Output of a DFT surrogate for real and hypothetical materials (not simulated directly).

trigonal Br2 Cl1 N3 Sr6 [P-3m1, #164] / ML-r2SCAN meta-GGA / hole effective mass 15 m₀
triclinic Bi2 Ca1 Nb4 O15 Rb2 [P1, #1] / ML-r2SCAN meta-GGA / optical dielectric constant calculated with r2SCAN 4.7